These calculated values have been blurred a little, so none is exact

[approximate HSE06] β-Si3N4, complex of Ti replacing a Si atom and a N vacancy: binding energy (positive if they attract) (Ti_Si(-1) + v_N(-2) → Ti_Si–v_N(-3)) = 1.16 eV
[approximate HSE06] monoclinic HfO2 (P21/c), Sn_Hf-Ta_Hf pair (remark: some electrons of Sn_Hf–Ta_Hf(-2) may be the host's own; some electrons of Sn_Hf–Ta_Hf(-3) may be the host's own): thermodynamic charge transition level (-2/-3) from the valence band = 5.74 eV
[approximate HSE06] 4H-SiC, P atom occupying a Si site beside a P_C substitution: binding energy (positive if they attract) (P_C(+1) + P_Si(+1) + 2 e⁻ → P_C–P_Si(0)) = 0.93 eV
[approximate HSE06] 2H-WS2 (P63/mmc), tantalum on the tungsten site next to a tungsten vacancy: defect-pair binding energy for Ta_W(-1) + v_W(-1) → Ta_W–v_W(-2) = -0.37 eV
[approximate HSE06] alpha-quartz SiO2 (P3221), C occupying one O site next to an extra F atom between lattice sites (remark: C_O–F_i can rearrange into a lower defect; F_i can rearrange into a lower defect): binding energy (positive if they attract) (between neutral defects) = 4.77 eV
[approximate HSE06] α-Al2O3, complex of Zn on the Al sublattice and the N_O substitutional defect at nearest-neighbour separation: neutral complex dissociation energy = 0.67 eV
[approximate HSE06] zinc-blende GaAs, vacancy left by a missing Ga atom paired with In on the Ga sublattice at nearest-neighbour distance (remark: In_Ga–v_Ga can rearrange into a lower defect; v_Ga can rearrange into a lower defect): energy gain upon In_Ga(0) + v_Ga(-3) → In_Ga–v_Ga(-3) = 0.16 eV
[approximate HSE06] zinc-blende InP, As atom occupying an In site: E(+1/0) − E_VBM = 0.92 eV
[approximate HSE06] diamond cubic Si (Fd-3m), substitutional Ge on the Si sublattice beside an Au_Si substitution (remark: at or just beyond a band edge in HSE06): ε(+2/+1) referenced to the valence band edge = 0.44 eV
[approximate HSE06] crystalline InGaZnO4, with Ga and Zn ordered in rows, single O interstitial adjacent to the Ga-on-Zn substitution: binding energy (positive if they attract) (Ga_Zn(+1) + O_i(0) → Ga_Zn–O_i(+1)) = -0.49 eV
[approximate HSE06] wurtzite BeO, O vacancy beside a Be vacancy: ε(0/-1) referenced to the valence band edge = 5.13 eV
[approximate r2SCAN] hcp Ru, vacancy-mediated Ni_Ru (V_Ru partner): migration barrier (in all three dimensions) = 1.98 eV